Estimates for ideal, clean interfaces

When As(0001) [R-3m] on a BaMg2Bi2(0001) [P-3m1] substrate is calculated with ML-estimated r2SCAN+rVV10 (remark: this method failed a lab check: work of separation), the W_sep is 0.47 J/m².
When Pm-3n Nb3Ge(100) on Pnma SrCO3(101) is calculated with ML-estimated r2SCAN+rVV10 (remark: this method failed a lab check: work of separation), the W_sep is 1.36 J/m².
When TiW(100) [Fd-3m] [bcc (100)] on a RbN3(001) [I4/mcm] substrate is calculated with ML-estimated r2SCAN+rVV10 (remark: this method failed a lab check: work of separation), the W_sep is 1.82 J/m².
We ran ML-estimated r2SCAN+rVV10 on LaCu2(10-11) [P6/mmm] on a RbSmSe2(0001) [R-3m] substrate (remark: this method failed a lab check: work of separation) and found that its W_sep is 0.41 J/m².